crystal	space group	theory	result
TaCa$_{2}$N$_{3}$	Cmm2	ML-r2SCAN meta-GGA	bulk modulus 95 GPa
Tl(0001) on LiCl(110) (rock salt structure)	-	ML-r2SCAN+rVV10 with HSE06 band edges	Φ$_{Bn}$ 3.47 eV